Machine-learned estimates follow: all values approximate what the named method would give, and none is a calculation or measurement. Some random noise has been added.

For the defect in Si (Fd-3m) made by adding an extra vanadium atom between lattice sites to a cluster of one Al substituted next to a vacancy, we find the ML-predicted HSE06 sequential binding energy (energy with which the preformed neutral cluster holds one further neutral interstitial) to be 2.28 eV.
Checked the ML-predicted HSE06 binding energy (neutral pair relative to its separate neutral parts, positive if bound) for a pair of adjacent defects in SiGe comprising a vacancy on the Ge sublattice and the Br_Si substitutional defect and got about 2.9 eV.
The pair binding strength (energy by which the neutral pair lies below its separate neutral constituents) obtained with ML-predicted HSE06 for SiGe containing the S_Ge substitutional defect and substitutional Mg on the Si site as nearest neighbours is 2.8 eV.
If ML-predicted HSE06 is used for germanium with a single Al interstitial sitting right next to Ni at an interstitial site, the resulting pair stabilization energy (energy saved by combining two neutral defects into a neutral complex) is 1.0 eV.
For an extra Sc atom between lattice sites adjacent to Re substituting for Si in SiGe (remark: all defects neutral), ML-predicted HSE06 gives the defect-pair binding energy as 2.1 eV.
For interstitial Ti trapped by the dopant-decorated vacancy In3V in germanium (remark: all defects neutral), ML-predicted HSE06 gives the stepwise interstitial binding energy as about 1.7 eV.
If you need the pair binding strength (energy by which the neutral pair lies below its separate neutral constituents) for a substitutional Pd atom and Pd on the Ge sublattice on neighbouring sites in Ge, ML-predicted HSE06 gives about 0.55 eV.
